All results below come from a machine-learned surrogate that estimates what the named method would give; none is a calculation or measurement. Some random noise has been added.

Using ML-predicted hybrid DFT (HSE06), we find that the binding energy E$_{b}$ (energy cost of separating the pair) for neutral defects for As on C's site next to Ni on Si's site in 4H-SiC (P63mc) is 3.4 eV.
Within ML-predicted hybrid DFT (HSE06), the E_bind (neutral defects, positive means attraction) for O_i-Au_B in BN (F-43m) comes to about 1.9 eV.
ML-predicted hybrid DFT (HSE06) predicts the binding energy (positive if they attract) (between neutral defects) for zirconium at an interstitial site paired with yttrium substituting for silicon (Zr<sub>i</sub>–Y<sub>Si</sub>) in sinoite (disilicon dinitride oxide) to be 6.16 eV.
For the neutral complex binding energy for a single Te atom replacing Se with an extra Mo atom on the monolayer as its nearest neighbour in ML tungsten diselenide, the ML-predicted hybrid DFT (HSE06) value is -0.6 eV.
In this work, the binding energy Eb (neutral defects, > 0 is attractive) for a tellurium dopant on an oxygen site paired with a fluorine interstitial defect in rutile tin dioxide (#136) at the ML-predicted hybrid DFT (HSE06) level is 1.8 eV.
